- tetragonal Mn2Ir (P4/mmm, no. 123): ML-DFT-r2SCAN energy of the lowest non-ferromagnetic order relative to the ferromagnetic state -308 meV per magnetic atom
- monoclinic Na3Li2IO6 (C2/m, no. 12): ML-r²SCAN shifted to the HSE06 gap νd 42.8
- cubic Y2CoIr (Fm-3m, no. 225): ML-DFT-r2SCAN E_coh with spin-orbit coupling 5.34 eV per atom
- monoclinic W2Mn3C2 (C2/c, no. 15): ML-DFT-r2SCAN spin polarization of the density of states at the Fermi level -5 %
- hexagonal V2Re7C (P-6m2, no. 187): ML-DFT-r2SCAN DOS at the Fermi level 0.508 per eV per atom
- cubic Gd6SeO12 (Pa-3, no. 205): ML-DFT-HSE06 electronic zero-frequency reflectivity R(0) 0.111
- triclinic CdFe2(VS4)2(SH)2 (P1, no. 1): ML-r²SCAN+U maximum local moment m_max 2.76 μ_B
- trigonal Na2Ti2SeS3 (P3m1, no. 156): ML-r²SCAN shifted to the HSE06 gap photon energy hν at the 10 per micron onset of direct absorption 1.53 eV
- tetragonal MgCd2SnTe4 (I-4, no. 82), at T = 300 K: ML-r²SCAN+rVV10 median phonon mean free path for heat conduction 28.2 nm
- trigonal Sc6SnBi2 (P-31m, no. 162): ML-DFT-r2SCAN reflectance at 450 nm 41.4 %
- Y6NiSn2 (P-62m): ML-DFT-r2SCAN stiffness matrix element C33 80 GPa
- orthorhombic Hf3C2N (Immm, no. 71): ML-DFT-r2SCAN Ranganathan–Ostoja-Starzewski anisotropy index 0.0165
- cubic francium hydride (FrH) (Fm-3m, no. 225): ML-r²SCAN+rVV10 estimated Eg^dir 2.31 eV
- La2OS2 (Pnma): ML-r²SCAN+rVV10 Debye temperature ΘD based on the mean phonon frequency ⟨ω⟩ 389 K
- CeO2 (110) on a HfSiO4 (101) substrate: ML-r²SCAN+rVV10 with HSE06 band edges conduction-band edge of the film above that of the substrate -3.94 eV
- trigonal CaSn2Se3 (P-3m1, no. 164): ML-r²SCAN+rVV10 stiffness matrix element C44 43.2 GPa
- film of Pt (001) on Ti2N (101): ML-r²SCAN+rVV10 (remark: this method failed a lab check) work of adhesion (capped at twice the metal surface energy) 4.51 J/m2
- cubic ZrMgCr4 (F-43m, no. 216): ML-DFT-r2SCAN imaginary part of the dielectric constant at a wavelength of 633 nm 22.6
- orthorhombic NiNd2ZrS5 (Cmc21, no. 36): ML-DFT-r2SCAN formation energy E_f calculated with spin–orbit coupling (SOC) -1.94 eV per atom
- rhombohedral La2SnAt2 (R-3m, no. 166): ML-r²SCAN shifted to the HSE06 gap + SOC birefringence (λ = 589 nm) 0.55
- trigonal Sr3Sc3Ta2O7 (P-3, no. 147): ML-DFT-r2SCAN stiffness matrix element C44 74.3 GPa
- BaCO3 (100) on a BaSnO3 (100) substrate: ML-r²SCAN+rVV10 with HSE06 band edges conduction-band edge of the film above that of the substrate 3.54 eV
- Y18MnAl6CrSn3S46 (R3): ML-DFT-HSE06 electronic contribution to the polarizability 85 Å³ per formula unit
- orthorhombic Sr3BCNCl2 (Pnma, no. 62): ML-DFT-r2SCAN vibrational free energy F_vib at T = 298 K 9 meV/atom